According to ML-r²SCAN+rVV10, Y2Mg3Mn4ZnC10N20 [C2/c] has a formation energy of -0.57 eV atom⁻¹.
According to ML-r²SCAN, Au7BiCl29Li7 [Pc, No. 7] has an electronic part of the relative permittivity (εel) of 3.88.
According to ML-r²SCAN+rVV10, amorphous Si80Ba20 oxynitride with 7% N (remark: a learned potential made the glass) has an elastic modulus of 63 GPa.
According to ML-r²SCAN, a-MoNiB (atomic ratio Mo:Ni:B = 74:16:10) (remark: a learned potential made the glass; the modulus is about 15% above a fully relaxed glass's) has an elastic modulus of 182 GPa.
At the ML-r²SCAN level, AsMo2Se2 [R-3m, No. 166] shows a B0 of 46.7 GPa.
According to ML-r²SCAN, Ca2NO9Ta2 [C2/c, No. 15] has an electron effective mass of 10.7 mₑ.
At the ML-RPBE level, the (210) surface of FMgCoSn [Pnma] shows an adsorption energy of atomic hydrogen at the GGA-RPBE level of -0.30 eV.
At the ML-r²SCAN+rVV10 with HSE06 band edges level, Cmce P(010)/I-4 Cu2ZnSnS4(001) shows a valence band lineup (P measured from Cu2ZnSnS4) of 0.55 eV.
According to ML-r²SCAN+rVV10, Ga(010) on La2SiO5(−101) (X1 oxyorthosilicate structure) (remark: this method failed a lab check) has a work of interfacial separation per unit area of 0.84 J/m2.
According to ML-r²SCAN, K3N3O9Se3TlV [P21/c, No. 14] has an effective mass of holes of 9.6 mₑ.
At the ML-r²SCAN level, Rh5Sc3 [Pbam, No. 55] shows a B0 of 170 GPa.
At the ML-r²SCAN level, the (110) surface of CaCo4B4 [P42/n] shows a work function of 2.64 eV.